According to ML-r2SCAN, La2Ag4GaAl3 intermetallic (P-4m2) has an absorptive part of the interband relative permittivity at 1.5 eV of 16.7.
At the ML-r2SCAN level, Rh12P5 (R3) shows an absorptive part of the interband relative permittivity at 1.5 eV of 30.2.
According to ML-r2SCAN, nickel platinum germanide (Ni4Pt2Ge) (P1) has an absorptive part of the interband relative permittivity at 1.5 eV of 32.5.
According to ML-r2SCAN, magnesium scandium copper silicide (Mg2Sc12CuSi) (P3m1) has an absorptive part of the interband relative permittivity at 1.5 eV of 22.9.
According to ML-r2SCAN, ZrNi18As6Se2 (I4/mmm) has an absorptive part of the interband relative permittivity at 1.5 eV of 26.4.
According to ML-r2SCAN, ScNiAl4 intermetallic (Pmma) has an absorptive part of the interband relative permittivity at 1.5 eV of 35.8.
According to ML-r2SCAN, scandium gallium nitride (Sc3GaN) (Pm-3m) has an absorptive part of the interband relative permittivity at 1.5 eV of 14.4.
According to ML-r2SCAN, nickel rhodium phosphide (Ni5Rh6P) (Immm) has an absorptive part of the interband relative permittivity at 1.5 eV of 40.4.
At the ML-r2SCAN level, Mg15Ti intermetallic (P-6m2) shows an absorptive part of the interband relative permittivity at 1.5 eV of 34.5.
According to ML-r2SCAN, hafnium manganese cobalt germanide (Hf4Mn2CoGe) (P2_1/m) has an absorptive part of the interband relative permittivity at 1.5 eV of 26.4.
At the ML-r2SCAN level, AuHf4O2 (Cmmm) shows an absorptive part of the interband relative permittivity at 1.5 eV of 21.7.
At the ML-r2SCAN level, Co2Ir3Mo2Ti4Y2 (P4/nmm) shows an absorptive part of the interband relative permittivity at 1.5 eV of 29.5.
According to ML-r2SCAN, GeInMo12Sn2 (Pmmm) has an absorptive part of the interband relative permittivity at 1.5 eV of 35.3.
At the ML-r2SCAN+rVV10 level, Bi3Cl2Te2 (C2/m) shows an absorptive part of the interband relative permittivity at 1.5 eV of 7.1.
According to ML-r2SCAN, strontium copper germanide (Sr4Cu2Ge5) (P2/m) has an absorptive part of the interband relative permittivity at 1.5 eV of 15.9.
According to ML-r2SCAN+rVV10, As2Bi3SeY6 (C2/m) has an absorptive part of the interband relative permittivity at 1.5 eV of 9.0.
At the ML-r2SCAN level, Zr9ZnSnPb2 intermetallic (P1) shows an absorptive part of the interband relative permittivity at 1.5 eV of 26.8.
At the ML-r2SCAN level, BaYGe2 (Cmcm) shows an absorptive part of the interband relative permittivity at 1.5 eV of 12.8.
According to ML-r2SCAN, Ni4AuPt8 intermetallic (P2_12_12_1) has an absorptive part of the interband relative permittivity at 1.5 eV of 35.8.
According to ML-r2SCAN, PdAuZn intermetallic (P6_3/mmc) has an absorptive part of the interband relative permittivity at 1.5 eV of 13.5.
According to ML-r2SCAN, magnesium rhodium zinc arsenide (Mg2Rh4ZnAs3) (Pnnn) has an absorptive part of the interband relative permittivity at 1.5 eV of 21.0.
According to ML-r2SCAN, Ba12Zn3Ag4Pt9 (P1) has an absorptive part of the interband relative permittivity at 1.5 eV of 17.1.
At the ML-r2SCAN level, La3Ni8Cu (R3m) shows an absorptive part of the interband relative permittivity at 1.5 eV of 32.0.
At the ML-r2SCAN level, Sr15Hf8Mg12Rh10 intermetallic (R3m) shows an absorptive part of the interband relative permittivity at 1.5 eV of 18.4.